Machine-learning estimates, not calculations

Compound; Symmetry; System; Theory; Remark; Result
hexagonal La2O3; P-3m1; substitutional nitrogen on the oxygen sublattice paired with nitrogen replacing an oxygen atom; surrogate HSE06; -; E_B (neutral) 0.68 eV
CuAu-I ordered InGaAs2; -; Li occupying one In site immediately neighbouring the Fe_In substitutional defect, an ordered alloy; ML-predicted HSE06; -; association energy for Fe_In(0) + Li_In(-2) → Fe_In–Li_In(-2) -0.02 eV
rutile SnO2; P42/mnm; S on O's site next to S on O's site; estimated HSE06; shallow levels aren't counted; thermodynamic +4/+2 level above the valence band 0.88 eV
germanium; -; Bi on Ge's site next to interstitial Li; estimated HSE06; shallow levels aren't counted; transition level below conduction band (+2/0) 0.17 eV